compound  theory  remark  electron barrier [eV]
monolayer HfS2 on NiTe2  ML-r2SCAN+rVV10 with HSE06 band edges  this method failed a lab check  0.28
monolayer SnSe on Ag(100)  ML-r2SCAN+rVV10 with HSE06 band edges  this method failed a lab check  0.58
Pt₃Sn(111)/ML MoSi₂N₄ junction  ML-r2SCAN+rVV10 with HSE06 band edges  this method failed a lab check  0.95
TiSe₂/ML PtS₂ junction  ML-r2SCAN+rVV10 with HSE06 band edges  this method failed a lab check  1.18